# ML estimates for materials that may not exist (not simulated directly)

Within ML-DFT-r2SCAN, the (211) face of Ta-Na-Bi compound Ta₆NaBi (Pm-3) is found to have a work function φ of 3.55 eV. Within ML-DFT-r2SCAN, YTi6O12 (Fmm2) is found to have a heat of formation of -3.35 eV/atom.